Estimates for ideal, clean interfaces

cubic Lu2Ti2O7(100) on an orthorhombic GeAsSe(001) substrate / surrogate r2SCAN+rVV10 / interface separation energy: 0.31 J/m^2
R-3 Ba2BiSbO6(11-20) on F-43m CdSe(110) / surrogate r2SCAN+rVV10 / interface separation energy: 0.62 J/m^2